These calculated values have been blurred a little, so none is exact

In on Hf's site next to Lu on Hf's site in monoclinic HfO2 was studied in approximate HSE06 (remark: the host may rearrange around In_Hf–Lu_Hf(0)), where its neutral complex dissociation energy equals 1.45 eV.